crystal	symmetry	functional	remark	estimated energy gap [eV]
monoclinic Fe2Ba2S2O9	Cc	ML-DFT-HSE06	-	3.81
orthorhombic AgYCaSe3	Cmcm	ML-DFT-HSE06	-	2.16
orthorhombic Al5RbSb4P6	Aem2	ML-DFT-HSE06	-	1.00
CuHgAlS3	P63	ML-HSE06 with spin-orbit coupling	-	1.54
triclinic RhBiSnReAcO9	P-1	ML-DFT-HSE06	-	1.47
monoclinic In3Tl2HoNaKF16	C2/c	ML-DFT-HSE06	4f levels left out	5.66
tetragonal KRbB2Br8	P-42m	ML-DFT-HSE06	-	5.66
orthorhombic Sr4SbNTe	Cmcm	ML-DFT-HSE06	-	1.28
ZrW2O8	P213	ML-DFT-HSE06	-	5.34
P2WO8	Cmm2	ML-DD-r²SCANH with spin-orbit coupling	-	4.73
monoclinic Co2NiSrF8	P2/m	ML-DFT-HSE06	-	4.96
RuGaAl	Fdd2	ML-DFT-HSE06	-	0.78
triclinic V7Ti2Ga7O32	P1	ML-DFT-HSE06	-	4.19
Cs2NaGdH4F2	Imm2	ML-DFT-HSE06	-	3.76
tetragonal HgI2	P42/nmc	ML-DFT-HSE06	-	1.99
cubic KSrPrB6WO7	F-43m	ML-DFT-HSE06	4f levels left out	1.22
trigonal Al3YTe6	P32	ML-G0W0 with spin-orbit coupling	-	2.49
rhombohedral Rb2ScV5P2OsO22	R3m	ML-DFT-HSE06	-	1.82
BaCa7Cr8O32	P1	ML-evGW0	-	5.38
cubic NiCoTiSi	F-43m	ML-DFT-HSE06	-	0.00
trigonal Ga2Bi4Se3	P-3m1	ML-HSE06+D3	-	0.00
tetragonal CuBa2Te3	P-4m2	ML-DFT-HSE06	-	0.00
cubic AlAsTe	P213	an ML model of an optimally tuned hybrid with spin-orbit coupling	-	1.02
LuTe7Se16O40(O2)4	P1	ML-DFT-HSE06	-	1.10
Rb2GeBi4TeO12	Pc	ML-DFT-HSE06	-	3.10
monoclinic Ti2NaSe3	P21/m	ML-DFT-HSE06	-	0.87
monoclinic Sn2Zn2K3Cs	Pm	ML-DFT-HSE06	-	0.67
Ho8Bi3O8Te	P-3m1	ML-DFT-HSE06	4f levels left out	0.00
cubic C2H10Cl2N2Bi	Fm-3m	ML-DFT-HSE06	-	3.41
monoclinic Al2ZnSrS5	P21/c	ML-DFT-HSE06	-	4.17
orthorhombic Co2ZnAgF8	Cmmm	ML-DFT-HSE06	-	1.06
triclinic CuTmF8	P-1	ML-HSE06+D3	4f levels left out	2.73